Rough figures, taken from calculations and perturbed at random.

For reference, the approximate HSE06 binding energy (positive if they attract) (Fermi level at the valence band's top) for a Mg–Ca defect pair (Mg(Ga)–Ca(Ga)) in wurtzite gallium nitride (P6₃mc) (remark: the host may rearrange around Ca_Ga–Mg_Ga(+1)) is about 0.73 eV.
Modelling a Ca–Be defect pair (Ca(Ga)–Be(Ga)) in beta-gallium(III) oxide with approximate PBE0, one finds that the binding energy (positive if they attract) (Be_Ga(0) + Ca_Ga(0) → Be_Ga–Ca_Ga(0)) is about 1.3 eV.
We report the approximate HSE06 binding energy (positive if they attract) (Cd_Ga(-1) + Mg_Ga(-1) → Cd_Ga–Mg_Ga(-2)) for a Mg–Cd defect pair (Mg(Ga)–Cd(Ga)) in cubic gallium phosphide as about -0.11 eV.
For a N–F defect pair (N(C)–F(C)) in 4H-silicon carbide (P6₃mc), the binding energy (positive if they attract) (Fermi level at mid-gap) at the approximate HSE06 level of theory is -0.13 eV.
Approximate HSE06 predicts the binding energy (positive if they attract) (Fermi level at the conduction band's bottom) for a vacancy of Zn next to interstitial H in zinc-blende ZnS (F-43m) to be about 0.2 eV.
The approximate HSE06 functional places the binding energy (positive if they attract) (Fermi level at the host's own trapped hole's level) for a Ta–C defect pair (Ta(Hf)–C(O)) in HfZrO₄ (HZO) (Pc, alloy in an ordered configuration) (remark: the host may rearrange around C_O–Ta_Hf(+7); C_O–Ta_Hf(+7) may not be converged; the host may rearrange around C_O(+6); C_O(+6) may not be converged) at -0.42 eV.
In the approximate HSE06 description of an O–Mg defect pair (Oᵢ–Mg(Si)) in 4H-silicon carbide, the binding energy (positive if they attract) (Fermi level at the valence band's top) is about 1.7 eV.
Checked the approximate HSE06 binding energy (positive if they attract) (P_In(+2) + Zn_In(-1) → P_In–Zn_In(+1)) for a Zn–P defect pair (Zn(In)–P(In)) in zincblende indium phosphide and got about 0.4 eV.
In the approximate HSE06 description of Ge on Y's site next to Zr on Y's site in cubic Y2O3 (Ia-3) (remark: some electrons of Ge_Y(-3) may be the host's own), the binding energy (positive if they attract) (Fermi level at the conduction band's bottom) is 0.32 eV.
Q: What is the approximate HSE06 binding energy (positive if they attract) (Fe_Ga(0) + F_i(0) → Fe_Ga–F_i(0)) for Fe on Ga's site next to interstitial F in wurtzite GaN (P63mc) (remark: Fe_Ga–F_i can rearrange into a lower defect; F_i can rearrange into a lower defect)? A: 0.60 eV.
If approximate HSE06 is used for a N–N defect pair (N(O)–N(O)) in Cu₂O (copper(I) oxide) (Pn3̄m), the resulting binding energy (positive if they attract) (Fermi level at the conduction band's bottom) is about -0.3 eV.
Approximate HSE06 puts the binding energy (positive if they attract) (Ge_Al(-1) + Hf_Al(0) → Ge_Al–Hf_Al(-1)) for a Hf–Ge defect pair (Hf(Al)–Ge(Al)) in corundum (aluminum oxide) at 1.60 eV.
If you need the binding energy (positive if they attract) (Bi_Ge(+1) + v_Ge(-2) → Bi_Ge–v_Ge(-1)) for Bi on Ge's site next to a vacancy of Ge in diamond-cubic Ge (Fd-3m), approximate HSE06 gives about 1.7 eV.
